{"formula": "Al0.125Ga0.875As/InAs on InP(001)", "xc": "ML-HSE06 + spin-orbit coupling", "predicted bandgap of Al0.125Ga0.875As [eV]": 0.78}
{"formula": "GaAsSb (Sb content 12.5%)/Cd0.3125Mg0.6875S0.4375Se0.5625 heterojunction grown on GaAs(110)", "xc": "ML-HSE06 + spin-orbit coupling", "predicted bandgap of GaAs0.875Sb0.125 [eV]": 1.07}
{"formula": "MgSSe (Se content 62.5%)/Cd0.3125Mg0.6875S0.3125Se0.6875 heterojunction grown on InP(001)", "xc": "ML-HSE06 + spin-orbit coupling", "predicted bandgap of MgS0.375Se0.625 [eV]": 3.76}
{"formula": "AlGaN (Al content 43.75%)/In0.1875Al0.0625Ga0.75N heterojunction grown on GaN(0001)", "xc": "ML-HSE06 + spin-orbit coupling", "predicted bandgap of Al0.4375Ga0.5625N [eV]": 4.03}
{"formula": "In0.5Al0.3125Ga0.1875As/Hg0.5Zn0.5S0.3125Se0.6875 heterojunction grown on AlSb(110)", "xc": "ML-HSE06 + spin-orbit coupling", "predicted bandgap of In0.5Al0.3125Ga0.1875As [eV]": 0.391}
{"formula": "InAsP (P content 43.75%)/GaAsSb (Sb content 75%) heterojunction grown on In0.375Ga0.625As(001)", "xc": "ML-HSE06 + spin-orbit coupling", "predicted bandgap of InAs0.5625P0.4375 [eV]": 0.77}
{"formula": "CdZnO (Cd content 12.5%)/AlGaN (Al content 37.5%) heterojunction grown on AlN(0001)", "xc": "ML-HSE06 + spin-orbit coupling", "predicted bandgap of Cd0.125Zn0.875O [eV]": 1.96}
{"formula": "In0.0625Al0.125Ga0.8125N/AlGaN (Al content 25%) heterojunction grown on Cd0.1875Zn0.8125O(10−10)", "xc": "ML-HSE06 + spin-orbit coupling", "predicted bandgap of In0.0625Al0.125Ga0.8125N [eV]": 2.74}
{"formula": "CdSSe (Se content 81.25%)/AlGaSb (Al content 18.75%) heterojunction grown on InP(001)", "xc": "ML-HSE06 + spin-orbit coupling", "predicted bandgap of CdS0.1875Se0.8125 [eV]": 1.40}
{"formula": "In0.6875Ga0.3125As0.5625Sb0.4375/ZnCdSe (Zn content 31.25%) heterojunction grown on GaSb(001)", "xc": "ML-HSE06 + spin-orbit coupling", "predicted bandgap of In0.6875Ga0.3125As0.5625Sb0.4375 [eV]": 0.170}
{"formula": "InGaN (In content 12.5%)/InAlN (In content 31.25%) heterojunction grown on GaN(0001)", "xc": "ML-HSE06 + spin-orbit coupling", "predicted bandgap of In0.125Ga0.875N [eV]": 2.69}
{"formula": "GeSn (Sn content 3.125%)/SiGe (Ge content 3.125%) heterojunction grown on Si0.75Ge0.25(001)", "xc": "ML-HSE06 + spin-orbit coupling", "predicted bandgap of Ge0.96875Sn0.03125 [eV]": 0.457}